Predictions of a model fitted to DFT for possibly hypothetical materials (not first-principles results):

compound, functional, remark, result
amorphous Si0.66Y0.23B0.11O1.83, ML-r²SCAN with HSE06's shift, a learned potential made the glass; this method failed a lab check, estimated Eg (Tauc) 6.66 eV
"interface of Ga0.1875In0.8125P with CdS, (110) orientation, at the in-plane lattice constant of InP", ML-HSE06 + spin-orbit coupling, this method failed a lab check, valence band discontinuity ΔEv (positive if higher in the first layer) 0.97 eV